compound; space group; case; theory; remark; result
cubic AuZn(100)/cubic BeTe(110) Schottky contact; -; -; ML-r2SCAN+rVV10 with HSE06 band edges; this method failed a lab check; electron barrier 1.5 eV
AlN/In0.1875Al0.5Ga0.3125N on GaN(10−10); -; -; ML-HSE06 with spin–orbit coupling; this method failed a lab check; electron barrier from the first layer into the second -1.2 eV
(0 1 0)-oriented ZnPd3Ag2 surface; No. 65; -; ML-DFT (r2SCAN); -; work function 4.6 eV
Ni2Mn3O8; R-3m; (0001) surface; ML-DFT (r2SCAN); -; surface energy 0.8 J/m²
La4ZnAg; P21/m; -; ML-DFT (r2SCAN); -; plasma frequency 2.3 eV
P-43m Cu3VS4(110) on P63mc InN(0001)A; -; -; ML-r2SCAN+rVV10 with HSE06 band edges; -; valence offset (film less substrate) 0.3 eV
Na6Al3Ga3Te8Se4; No. 4; -; ML-hybrid DFT (HSE06); -; estimated band gap 2.7 eV
amorphous Al0.28Ge0.35Te0.37; -; -; ML-DFT (r2SCAN); a learned potential made the glass; static dielectric constant 18